Provenance: each value below was estimated by a machine-learned model emulating the named method, and none was calculated or measured. Some random noise has been added.

Within the ML-predicted r2SCAN approximation, the relaxed work of separation (cost per unit area of detaching the film, with the impurity on the more favourable face) for the Ca(111)/N-ended ε-Fe2N-type Ta2N(11-21) junction incorporating Cl at a coverage of 1/2 ML (remark: not checked against measurements) takes the value 1.3 J/m².
The predicted relaxed work of adhesion for Ag(001) in contact with ruthenium diboride-type RuB2(110) across an interface containing C at 1/3 monolayer coverage (remark: this method has passed no lab check, and failed one on pairs that react), using ML-predicted r2SCAN+rVV10, is about 1.8 J/m².
With the ML-predicted r2SCAN functional, the interfacial work of separation (both surfaces relaxed, impurity retained by the one that binds it more strongly) for CuAu(101) on WO2(100) (tugarinovite structure) with Si at a dose of 9.4e14 cm^-2 trapped beneath the film (remark: not checked against measurements) works out to about 1.1 J/m².
The ML-predicted r2SCAN+rVV10 prediction for the work of adhesion (energy per area to part the interface into relaxed surfaces, leaving the impurity where the energy is lower) of a film of Ag(001) on scheelite-type HfGeO4(001) with O at an areal density of 6.8 nm^-2 at the interface (remark: this method failed a lab check: a work of adhesion's change between two substrates) is 0.4 J/m².
For a system consisting of Cu(111) on Zr-ended ZrB2(0001) (aluminium diboride structure) with Mg at a coverage of 0.42 ML where the two meet (remark: not checked against measurements), the ML-predicted r2SCAN relaxed separation work (lower of the values for leaving the impurity on the film or on the substrate) is about 2.03 J/m².
Evaluating the relaxed interfacial work of separation for In(101) on wurtzite-type ZnO(10-10) with O at a coverage of 1/4 ML where the two meet (remark: not checked against measurements) with ML-predicted r2SCAN gives about 0.9 J/m2.
Evaluating the work of separation after relaxation for rhombohedral perovskite-type LaAlO3(10-14) covered first with H at an areal density of 9.9 nm^-2 and then with CuPd(110) (remark: this method failed a lab check: a work of adhesion's change between two substrates) with ML-predicted r2SCAN+rVV10 gives 1.1 J/m².
The separation energy per unit area (after relaxation, impurity kept on the side that minimizes the energy) for Ta(110) deposited over H at a coverage of 3/4 ML on In2O3(110) (bixbyite structure) (remark: not checked against measurements), according to ML-predicted r2SCAN, is about 2.0 J/m².
Checked the ML-predicted r2SCAN+rVV10 work of separation after relaxation for Mo(110) in contact with Pd-ended PdCoO2(0001) (delafossite structure) across an interface containing 4.4e14 Zr atoms per square centimetre (remark: this method has passed no lab check, and failed one on pairs that react) and got about 2.82 J/m2.
The ML-predicted r2SCAN+rVV10 data give the work of adhesion (energy per area to part the interface into relaxed surfaces, leaving the impurity where the energy is lower) for Cu(111)/rock salt-type LiF(110) with 7.2 atoms of B per square nanometre between film and substrate (remark: this method failed a lab check: a work of adhesion's change between two substrates) as 0.6 J/m².
In this work, the relaxed separation energy per unit area for Pb(111) on rock salt-type NaCl(001) with H at 0.58 monolayer coverage between them (remark: this method failed a lab check: a work of adhesion's change between two substrates) at the ML-predicted r2SCAN+rVV10 level is about 0.2 J/m2.
This section concerns ZrO2(001) (tetragonal zirconia structure) coated with Mo(110), with 6.6e14 atoms/cm² of F at the boundary (remark: not checked against measurements), whose relaxed work of separation (cost per unit area of detaching the film, with the impurity on the more favourable face) in ML-predicted r2SCAN is about 1.61 J/m².
In this work, the relaxed work of adhesion for In(101)/TiSi-ended Ti5Si3(0001) (Mn5Si3 structure) with 1.2e15 F atoms per square centimetre between film and substrate (remark: this method has passed no lab check, and failed one on pairs that react) at the ML-predicted r2SCAN+rVV10 level is about 0.9 J/m2.
With the ML-predicted r2SCAN functional, the work of separation (relaxed separated slabs minus the joined interface, per unit area, with the impurity on its preferred side) for an interface holding Mn at an areal density of 6.7 nm^-2 between Os(0001) and rhenium diboride-type ReB2(11-20) (remark: not checked against measurements) works out to 4.9 J/m².
